Estimates for ideal, clean interfaces

Within ML-r2SCAN+rVV10, Fm3̄m NdSe (100) grown on Cmcm TiSi₂ (001) is found to have a work of separation W_sep of 1.5 J m-2.